* SmRh(110)/WSe<sub>2</sub>(0001): ML-r2SCAN+rVV10 with HSE06 band edges (remark: this method failed a lab check; 4f levels left out) barrier height Φ<sub>Bn</sub> 0.41 eV
* Rb<sub>4</sub>CeAc<sub>3</sub>S<sub>8</sub> [R-3m, no. 166]: ML-r2SCAN+rVV10 m<sub>e</sub>* 10.8 mₑ
* Sr2LiAgTeSeF2 [P1], (10-1) surface, from the bulk band edges: ML-DFT-r2SCAN ionization potential (IP) 4.22 eV
* C<sub>3</sub>H<sub>10</sub>FBi<sub>3</sub>Se [P-1, no. 2]: ML-r2SCAN+rVV10 estimated E<sub>gap</sub> 1.77 eV